Calculated results with some random noise added

{"formula": "hexagonal BN", "case": "B-on-N antisite next to a N-on-B antisite (B_N–N_B)", "xc": "approximate DFT-HSE06", "remark": "the host may rearrange around N_B(-1)", "binding energy of the complex (n-type limit, E_F = E_c, energy cost of separating the pair) [eV]": 8.46}
{"formula": "SiC", "sg": "F-43m", "case": "Pt migration by the interstitial mechanism, 3C, charge +2", "xc": "approximate DFT-HSE06", "3D migration barrier [eV]": 2.27}
{"formula": "diamond cubic Si", "sg": "Fd-3m", "case": "Ge on Si's site next to a vacancy of Si", "xc": "approximate DFT-HSE06", "binding energy of the complex (neutral pair from neutral constituents, energy cost of separating the pair) [eV]": 0.03}
{"formula": "zircon-type ZrSiO4", "case": "Mn interstitial migration, charge state 0, unpaired electrons: 3", "xc": "approximate DFT-r2SCAN", "ΔE_m ([0 0 1] direction) [eV]": 0.49}